1. trigonal Fe1 Hf2 Nb1 in P3m1, neutral Hf vacancy (V_Hf), hafnium-rich environment: ML-r2SCAN meta-GGA energy of formation 2.82 eV
2. Ba2Ca4Ag3Bi3 in P21: ML-HSE06 with spin-orbit coupling estimated electronic band gap 0.22 eV